{"compound": "Au3Nb on amorphous ZrO2 with 2 O/nm² between them", "method": "ML-DFT (r2SCAN)", "remark": "a learned potential made the glass", "unrelaxed work of adhesion [J/m^2]": 2.22}